{"formula": "interface of In0.0625Ga0.9375As0.5625Sb0.4375 with Hg0.25Zn0.5Mg0.25S on InP(110)", "xc": "ML-HSE06 + SOC", "remark": "this method failed a lab check", "hole barrier from the first layer into the second [eV]": 1.54}
{"formula": "Al0.25Ga0.75As0.375P0.625/ZnSe0.875Te0.125 on GaAs0.8125P0.1875(001)", "xc": "ML-HSE06 + SOC", "remark": "this method failed a lab check", "hole barrier from the first layer into the second [eV]": 0.28}
{"formula": "interface of Si0.0625Ge0.875Sn0.0625 with Si1−xGex (x = 0.5) on Si0.25Ge0.75(001)", "xc": "ML-HSE06 + SOC", "remark": "this method failed a lab check", "hole barrier from the first layer into the second [eV]": 0.49}
{"formula": "interface of ZnS1−xSex (x = 0.5625) with In0.3125Ga0.6875P0.9375Sb0.0625 on GaAs(001)", "xc": "ML-HSE06 + SOC", "remark": "this method failed a lab check", "hole barrier from the first layer into the second [eV]": -0.79}
{"formula": "interface of GaAs with AlxGa1−xAs (x = 0.125) on AlP(001)", "xc": "ML-HSE06 + SOC", "remark": "this method failed a lab check", "hole barrier from the first layer into the second [eV]": 0.08}
{"formula": "In0.3125Al0.3125Ga0.375As0.75Sb0.25/MgSe0.5Te0.5 on GaSb(001)", "xc": "ML-HSE06 + SOC", "remark": "this method failed a lab check", "hole barrier from the first layer into the second [eV]": 1.27}
{"formula": "interface of In0.1875Al0.3125Ga0.5N with Mg0.0625Cd0.25Zn0.6875O on In0.25Al0.75N(0001)", "xc": "ML-HSE06 + SOC", "remark": "this method failed a lab check", "hole barrier from the first layer into the second [eV]": -0.17}
{"formula": "interface of CdSe1−xTex (x = 0.875) with ZnTe on CdTe(001)", "xc": "ML-HSE06 + SOC", "remark": "this method failed a lab check", "hole barrier from the first layer into the second [eV]": -0.24}